Surrogate-model predictions

o-hafnium dioxide [Pca2$_1$], N$_{O}$–Sn$_{Hf}$ pair
functional: ML-DFT-HSE06
complex binding energy (Fermi energy at mid-gap, > 0 is attractive): 0.34 eV

zinc-blende AlAs [F-43m], Fe on Al's site next to In on Al's site
functional: ML-estimated DFT-HSE06
complex binding energy (Fermi energy at the conduction band edge, > 0 is attractive): 0.04 eV

β-Ga2O3 [C2/m], interstitial C next to interstitial H
functional: ML-estimated DFT-HSE06
complex binding energy ((C$_{i}$–H$_{i}$) (q = -1) from C$_{i}$ (q = 0) + H$_{i}$ (q = +1) + 2 e⁻, > 0 is attractive): 0.81 eV

wurtzite gallium mononitride, Ge$_{Ga}$–Zn$_{Ga}$ pair
functional: ML-predicted DFT-HSE06
complex binding energy (neutral pair from neutral constituents, > 0 is attractive): 3.38 eV

ordered Hf$_{0.5}$Zr$_{0.5}$O$_2$ [Pc], V$_{O}$–Mn$_{i}$ pair, ordered alloy
functional: surrogate DFT-HSE06
complex binding energy ((V$_{O}$–Mn$_{i}$) (q = +4) from V$_{O}$ (q = +2) + Mn$_{i}$ (q = +2), > 0 is attractive): -0.06 eV

wurtzite AlN [P63mc], Sn on Al's site next to Sr on Al's site
functional: surrogate DFT-HSE06
complex binding energy (neutral pair from neutral constituents, > 0 is attractive): 4.04 eV

theta-aluminium oxide [C2/m], Ca$_{Al}$–V$_{O}$ pair
functional: ML-DFT-HSE06
complex binding energy ((Ca$_{Al}$–V$_{O}$) (q = -1) from Ca$_{Al}$ (q = -1) + V$_{O}$ (q = 0), > 0 is attractive): 0.62 eV

tungstenite (tungsten(IV) sulfide) [P6$_3$/mmc], Ge$_{W}$–P$_{W}$ pair
functional: ML-estimated DFT-HSE06
complex binding energy ((Ge$_{W}$–P$_{W}$) (q = 0) from Ge$_{W}$ (q = 0) + P$_{W}$ (q = 0), > 0 is attractive): 0.1 eV

β-trisilicon tetranitride, Sb$_{Si}$–Sn$_{Si}$ pair
functional: ML-estimated DFT-HSE06
complex binding energy (Fermi energy at mid-gap, > 0 is attractive): -0.07 eV

4H-carborundum, O$_{C}$–Fe$_{i}$ pair
functional: ML-DFT-HSE06
complex binding energy (Fermi energy at mid-gap, > 0 is attractive): 0.1 eV

diamond cubic elemental silicon, C$_{i}$–Cu$_{i}$ pair
functional: surrogate DFT-HSE06
complex binding energy (Fermi energy at the valence band edge, > 0 is attractive): 0.48 eV

monoclinic ZrO2 [P21/c], C on Zr's site next to N on O's site
functional: ML-predicted DFT-HSE06
complex binding energy ((C$_{Zr}$–N$_{O}$) (q = +7) from C$_{Zr}$ (q = +2) + N$_{O}$ (q = +5), > 0 is attractive): 2.7 eV

fluorite cerium(IV) oxide, Ca$_{Ce}$–Sc$_{Ce}$ pair
functional: ML-predicted DFT-HSE06
complex binding energy ((Ca$_{Ce}$–Sc$_{Ce}$) (q = -3) from Ca$_{Ce}$ (q = -2) + Sc$_{Ce}$ (q = -1), > 0 is attractive): 0.03 eV

low quartz (silicon(IV) oxide), Fe$_{Si}$–Mg$_{Si}$ pair
functional: ML-estimated DFT-HSE06
complex binding energy ((Fe$_{Si}$–Mg$_{Si}$) (q = -1) from Fe$_{Si}$ (q = 0) + Mg$_{Si}$ (q = -1), > 0 is attractive): 1.42 eV

molybdenite (molybdenum(IV) sulfide) [P6$_3$/mmc], nickel-on-molybdenum substitution adjacent to an interstitial vanadium atom
functional: estimated DFT-HSE06
complex binding energy ((Ni$_{Mo}$–vanadium$_{i}$) (q = +1) from Ni$_{Mo}$ (q = -1) + vanadium$_{i}$ (q = +2), > 0 is attractive): 1.43 eV

sphalerite zinc monoselenide, Ga$_{Zn}$–Y$_{Zn}$ pair
functional: estimated DFT-HSE06
complex binding energy ((Ga$_{Zn}$–Y$_{Zn}$) (q = 0) from Ga$_{Zn}$ (q = -1) + Y$_{Zn}$ (q = +1), > 0 is attractive): 0.49 eV